Surrogate-model predictions

compound, space group, system, functional, remark, result
polar orthorhombic HfO2, -, single B atom replacing Hf next to the Se_O substitutional defect, surrogate HSE06, shallow levels aren't counted, location of ε(+1/-1) above the valence band edge 2.29 eV
θ-Al2O3, -, 1NN complex of C substituting for O with a single H interstitial, ML-HSE06, shallow levels aren't counted, +3/+1 ionization level above the VBM 1.74 eV
α-GaN, -, defect pair of an interstitial vanadium atom and Ga-site Ta, ML-hybrid DFT (HSE06), shallow levels aren't counted, (+1/0) donor level above the valence band 2.91 eV
rutile GeO2, P42/mnm, Cl in place of one O atom next to Ni at a Ge site, ML-predicted HSE06, shallow levels aren't counted, transition level above valence band (0/-1) 1.4 eV
alpha-quartz SiO2, -, Y atom occupying a Si site beside Y in place of one Si atom, ML-HSE06, shallow levels aren't counted, location of ε(+2/+1) above the valence band edge 0.42 eV
HfZrO4, Pc, "complex of a tellurium atom occupying an oxygen site and a C_i interstitial, an ordered alloy", ML-estimated HSE06, shallow levels aren't counted, +8/+6 ionization level above the VBM 0.75 eV
h-BN, P63/mmc, nearest-neighbor pair of N replacing a B atom and Ca substituting for B, ML-estimated HSE06, shallow levels aren't counted, E(+1/0) − E_VBM 1.8 eV
hexagonal La2O3, P-3m1, Ge substituting for La next to S at an O site, estimated HSE06, shallow levels aren't counted, ε(-1/-3) referenced to the valence band edge 4.46 eV
bixbyite Sc2O3, -, Cl on O's site next to interstitial N, surrogate HSE06, shallow levels aren't counted, +3/+2 charge-state transition energy above the VBM 1.51 eV
monoclinic ZrO2, -, Ge on Zr's site next to interstitial N, estimated HSE06, shallow levels aren't counted, ε(+1/-1) above the valence band maximum 2.63 eV
wurtzite ZnO, -, Te replacing an O atom beside a Li atom occupying a Zn site, ML-estimated HSE06, shallow levels aren't counted, transition level above valence band (0/-1) 1.44 eV
β-Ga2O3, -, nearest-neighbour pair of a vacant O site and a single Sr atom replacing Ga, ML-predicted HSE06, shallow levels aren't counted, transition level above valence band (+1/-1) 3.37 eV
zinc-blende ZnS, -, interstitial C atom immediately neighbouring the Y_Zn substitutional defect, estimated HSE06, shallow levels aren't counted, ε(+3/+2) referenced to the valence band edge 0.3 eV
wurtzite AlN, -, nearest-neighbour configuration of substitutional Si on the Al site and Na substituting for Al, ML-HSE06, shallow levels aren't counted, transition level above valence band (0/-1) 1.32 eV
4H-SiC, -, C_Si-Sn_C complex, surrogate HSE06, shallow levels aren't counted, thermodynamic charge transition level (+1/0) from the valence band 0.95 eV
zinc-blende GaAs, F-43m, As on the Ga site next to Hf in place of one Ga atom, ML-HSE06, shallow levels aren't counted, transition level above valence band (+2/+1) 0.43 eV
2H-MoS2, P63/mmc, substitutional In on the Mo site adjacent to the S monovacancy, ML-HSE06, shallow levels aren't counted, ε(0/-1) above the valence band maximum 0.07 eV
InGaZnO4, P2/m, "Ag_Zn-V_Ga complex, an ordered alloy", ML-estimated HSE06, shallow levels aren't counted, transition level above valence band (0/-1) 1.52 eV
diamond cubic Si, Fd-3m, "interstitial vanadium (V, which isn't a vacancy) next to interstitial vanadium (V, which isn't a vacancy)", ML-HSE06, shallow levels aren't counted, ε(1+/0) − Ev 0.73 eV
zinc-blende ZnTe, -, complex of Nb substituting for Zn and a Be_i interstitial, ML-estimated HSE06, shallow levels aren't counted, 0/-1 ionization level above the VBM 1.78 eV
zinc-blende SiGe, F-43m, "P_Si-Ni_i complex, an ordered alloy", ML-estimated HSE06, shallow levels aren't counted, thermodynamic charge transition level (+1/0) from the valence band 1.01 eV
zinc-blende InP, -, Na_i defect paired with a vacant In site at nearest-neighbour distance, ML-HSE06, shallow levels aren't counted, thermodynamic +1/0 level above the valence band 0.19 eV
zinc-blende GaSb, -, V_Sb-Ni_i complex, ML-estimated HSE06, shallow levels aren't counted, ε(+1/-1) − E_V 0.33 eV
fluorite CeO2, -, F on O's site next to Mg on Ce's site, surrogate HSE06, shallow levels aren't counted, thermodynamic +1/-1 level above the valence band 0.99 eV